Estimates for ideal, clean interfaces

Crystal; Method; Work of separation [J/m²]
film of hexagonal TaB2(10-11) on tetragonal YSi2(001); ML-predicted r2SCAN+rVV10; 2.47